Estimates, from a fitted model

ML-estimated highest phonon frequency [wavenumbers]
Ti3Cu5 is 285
Ge0.99Tl0.01 is 290
Sc2Se2O7 is 869
Y3Mg0.08In0.92C is 353
ZnAl3Na4As3P2 is 419
HgCs4Sb2 is 198
GaNiY3Se7 (P63, no. 173) is 285
MnZr3Se4O12 is 844